# Learned estimates of DFT results for real and hypothetical materials

ML-r2SCAN run on intermetallic NaYZn17 (space group Pna21) finished: phonon-limited resistivity at 300 K = 19.2 μΩ cm